Fm-3m Co(110) on R-3m RbLaO2(10-14) by ML-r²SCAN+rVV10 with HSE06 band edges (remark: this method failed a lab check) -> electron barrier 1.57 eV
Ca(111) contact to LaBr3(10-11) by ML-r²SCAN+rVV10 with HSE06 band edges (remark: this method failed a lab check) -> electron barrier 0.60 eV
Al(111) contact to La2O2S(0001), lattice match 2 by ML-r²SCAN+rVV10 with HSE06 band edges (remark: this method failed a lab check) -> electron barrier 0.86 eV
LaCu2(10-10) contact to Ba2CaWO6(101) by ML-r²SCAN+rVV10 with HSE06 band edges (remark: this method failed a lab check) -> electron barrier 0.37 eV
TiSi(210) contact to Ca3SiO(100) by ML-r²SCAN+rVV10 with HSE06 band edges (remark: this method failed a lab check) -> electron barrier 0.81 eV
Cu3Sn(001) contact to KLaS2(10-14), lattice match 4 by ML-r²SCAN+rVV10 with HSE06 band edges (remark: this method failed a lab check) -> electron barrier 1.23 eV
MoP(10-10) contact to CaSnF6(01-12), lattice match 2 by ML-r²SCAN+rVV10 with HSE06 band edges (remark: this method failed a lab check) -> electron barrier 1.87 eV
ThSe(100) contact to NdScO3(100) by ML-r²SCAN+rVV10 with HSE06 band edges (remark: this method failed a lab check; 4f levels left out) -> electron barrier 1.44 eV